ML estimates for possibly hypothetical materials.

Calculations on a V_{N} (q = 0) center in Sc2MnN3 (P-3m1) (N-rich conditions) with ML-r2SCAN yield a formation energy E_f of 1.25 eV.
With ML-r2SCAN, we obtain for the (0001) ScCr6Sn6 surface (P6/mmm) an Ead of N using r²SCAN of -1.55 eV.
With an ML model of the study of adsorption in HSE06+D4 (starting from r2SCAN's structures), we obtain for the (100) SrZn3Sn2 surface (C2/m) a HSE06-D4 Ead of S of -1.56 eV.
With ML-r2SCAN+rVV10, we obtain for Ac2TeS2 (Cm) a ΔHf of -2.35 eV per atom.
With an ML model of a dielectric-dependent hybrid + SOC, we obtain for the β-(AlxGa1−x)2O3 (x = 0.125)/β-Al0.25In0.5Ga1.25O3 heterojunction grown on β-Al0.5In0.25Ga1.25O3(−201) (remark: this method failed a lab check) a valence-band edge of β-Al0.25Ga1.75O3 above that of β-Al0.25In0.5Ga1.25O3 of -0.34 eV.
With ML-HSE06, we obtain for LiTl3Ca2Cl9 (P31m) an estimated VBM–CBM gap of 0.05 eV.
With ML-r2SCAN, we obtain for the amorphous SiO2/HfO2 interface modified by an oxide layer of 50 at.% Ge and 50 at.% Nb on a cation basis (remark: a learned potential made the glass; this method failed a lab check; the HfO2 is largely crystalline) a threshold voltage shift ΔVth of -0.155 V.
With ML-HSE06, we obtain for Zr3PtN (Cmcm) an estimated VBM–CBM gap of 0.00 eV.
With ML-HSE06, we obtain for C13H13F2IAs2 (P-1) an estimated VBM–CBM gap of 3.81 eV.
Calculations on Li migration by the interstitial mechanism in LiAc4CuO8 (Cm) (charge: 2, path: the easiest) with ML-HSE06 on a learned potential's paths yield an E_mig of 0.44 eV.
Calculations on the C49 ZrSi2 (010)/monoclinic TaON (100) interface with ML-r2SCAN+rVV10 (remark: this method failed a lab check) yield a work of separation W_sep of 2.42 J m⁻².
Calculations on BaNiCr2O8 (R-3) with ML-r2SCAN+U yield a hole eff. mass of 4.2 m_0.